# Approximate values from a learned model (not first-principles results)

* tetragonal SnO2(101) on top of hexagonal Li3As(10-10): ML-r2SCAN+rVV10 (remark: this method failed a lab check) work of separation 1.57 J/m²
* 4H-CdBr2(0001) [4H polytype] on top of cubic ZnSe(111)A: ML-r2SCAN+rVV10 (remark: this method failed a lab check) work of separation 0.26 J/m²
* ζ-Fe2N-type V2C(010) on top of orthorhombic Nb2C(100): ML-r2SCAN+rVV10 (remark: this method failed a lab check) work of separation 5.36 J/m²
* cubic NdSe(100) on top of triclinic HfZrO4(110) [baddeleyite (110)]: ML-r2SCAN+rVV10 (remark: this method failed a lab check) work of separation 1.16 J/m²
* P63/mmc VP(10-10) on I-42d AgInS2(103): ML-r2SCAN+rVV10 (remark: this method failed a lab check) work of separation 1.22 J/m²
* rhombohedral AlF3(01-12) on top of tetragonal MnAl(001): ML-r2SCAN+rVV10 (remark: this method failed a lab check) work of separation 0.95 J/m²
* Fm-3m NaCl(110) on P4/nmm TmOI(001): ML-r2SCAN+rVV10 (remark: this method failed a lab check) work of separation 0.20 J/m²
* orthorhombic RuGa2(001) on top of rhombohedral YOF(0001): ML-r2SCAN+rVV10 (remark: this method failed a lab check) work of separation 0.49 J/m²
* tetragonal NbAs(001) on top of hexagonal Ru(10-10): ML-r2SCAN+rVV10 (remark: this method failed a lab check) work of separation 5.27 J/m²
* pyrochlore-type La2Zr2O7(110) on top of hexagonal Na3As(0001): ML-r2SCAN+rVV10 (remark: this method failed a lab check) work of separation 0.63 J/m²
* body-centered cubic Ta(110) on top of tetragonal Rb2HgO2(001): ML-r2SCAN+rVV10 (remark: this method failed a lab check) work of separation 0.77 J/m²
* hexagonal Ru(0001) on top of tetragonal BaNb4O6(100): ML-r2SCAN+rVV10 (remark: this method failed a lab check) work of separation 3.46 J/m²
* I41md NbAs(001) on Pm-3m ZrIr3(100): ML-r2SCAN+rVV10 (remark: this method failed a lab check) work of separation 5.66 J/m²
* Pnma Cr3C(010) on Fm-3m Pd(100): ML-r2SCAN+rVV10 (remark: this method failed a lab check) work of separation 5.59 J/m²
* triclinic Mg2V2O7(001) on top of orthorhombic BaZnF4(010): ML-r2SCAN+rVV10 (remark: this method failed a lab check) work of separation 0.64 J/m²
* anti-ThCr2Si2-type La2BiO2(103) on top of tetragonal PdHg(101): ML-r2SCAN+rVV10 (remark: this method failed a lab check) work of separation 1.21 J/m²
* monoclinic LuNbO4(010) on top of tetragonal Bi2O2Se(103): ML-r2SCAN+rVV10 (remark: this method failed a lab check) work of separation 0.72 J/m²
* cubic IrP3(100) on top of rhombohedral Tl2O(0001): ML-r2SCAN+rVV10 (remark: this method failed a lab check) work of separation 0.63 J/m²
* hexagonal YB2(10-10) on top of cubic ZnGa2O4(100): ML-r2SCAN+rVV10 (remark: this method failed a lab check) work of separation 3.93 J/m²
* hexagonal V2AlC(10-10) on top of tetragonal AgInSe2(101): ML-r2SCAN+rVV10 (remark: this method failed a lab check) work of separation 1.25 J/m²
* monoclinic SrAl4O7(001) on top of rhombohedral Bi2Te2S(0001): ML-r2SCAN+rVV10 (remark: this method failed a lab check) work of separation 0.31 J/m²
* Pnma Ni2Si(100) on F-43m AlSb(110): ML-r2SCAN+rVV10 (remark: this method failed a lab check) work of separation 2.24 J/m²
* hexagonal CaAgAs(0001) on top of hexagonal Hf2S(0001), coincidence cell 3: ML-r2SCAN+rVV10 (remark: this method failed a lab check) work of separation 2.74 J/m²
* P41212 MgAs4(101) on Fm-3m NaI(100): ML-r2SCAN+rVV10 (remark: this method failed a lab check) work of separation 0.29 J/m²